Estimates, from a fitted model

For each compound: ML-estimated volume per atom [Å³/atom]; ML-estimated enthalpy of formation [eV/atom]; ML-estimated room-temperature thermal conductivity [W/(m K)]
intermetallic Hf54Fe17: 19.43 -0.17 5.7
F2 H2 Mn1 O8 P2 Rb2: 13.80 -2.27 1.31
Co1 Cr5 Rh2 S12 Tl1: 17.57 -0.75 2.50
As4 Ba7 Se13: 31.2 -1.42 0.72
SrSmTlS3 (Pnma): 26.9 -1.89 0.99
Ga4 H1 I6: 34.1 -0.47 0.84
cesium indium bromide (CsInBr4): 38.6 -1.44 0.482
RbCa4Ti3PO13: 12.83 -3.27 1.73
H12 K7 N16 Pt4 S6 Si16: 15.80 -0.93 3.31
strontium yttrium palladium oxide (SrY2PdO5): 13.29 -3.04 2.49
K2NiS2O8 (Cmce): 13.77 -1.85 2.50
Cs2Y2MgTi4O12F2: 13.99 -3.35 1.21
AgH8C4P0.06As0.94ClO: 11.53 -0.19 1.04
VSn2O4F: 14.49 -2.13 2.53
potassium copper oxide (K2Cu2O3): 16.72 -1.20 2.97
NaV2SnH2O5F (P-1): 11.96 -2.03 1.91